Estimates, from a fitted model

# ML-estimated formation enthalpy [eV atom⁻¹]; ML-estimated isotropic shear modulus [GPa]; ML-estimated average volume per atom [Å³]; ML-estimated Debye temperature [kelvins]
ZnP4 -0.23, 43, 18.55, 400
Ce<sub>0.76</sub>Nd<sub>0.24</sub>S<sub>1.925</sub> -2.1, 38, 22.5, 300
Dy3As2 -1.4, 42, 24.7, 250
Ti<sub>2</sub>GaNi (Pm-3m) -0.46, 55, 14.84, 390
Ni<sub>3</sub>O<sub>6</sub>W -1.7, 78, 10.25, 480
Dy<sub>2</sub>Se<sub>3</sub> (Ia-3) -2.1, 28, 27.3, 220
PH5 0.05, 3.1, 12.37, 230
NCl<sub>2</sub> 0.18, 4.6, 23.9, 160
BiS -0.30, 18, 26.7, 170
Y<sub>5</sub>Al<sub>4</sub> -0.50, 36, 24.8, 310
YbSeCl (P4/nmm) -2.2, 21, 25.4, 200
Pd<sub>0.2522</sub>Pt<sub>0.7178</sub>S<sub>2</sub> -0.34, 34, 18.38, 250
KC<sub>3</sub> 0.11, 13, 18.74, 280
SmH3 -0.61, 47, 10.32, 400
Eu<sub>2</sub>Ge<sub>4</sub>O<sub>7</sub> -2.2, 34, 15.54, 320
Pd2Tl -0.30, 32, 16.81, 190